Surrogate-model predictions

Task: estimate the estimated DFT-HSE06 result for the complex formed by a Ta-for-Hf substitution and a Ta-for-Hf substitution (TaHf–TaHf) in hafnium zirconate [Pc, No. 7] (compositionally ordered alloy).
Answer: pairing energy (Ta_Hf× + Ta_Hf• ⇌ (Ta_Hf–Ta_Hf)•, isolated defects minus complex) 0.16 eV